## Cs4PtS (P4/mmm)
ML-r2SCAN shifted to the HSE06 gap + spin-orbit coupling results
predicted onset–gap separation (E_onset − E_gap): 0.25 eV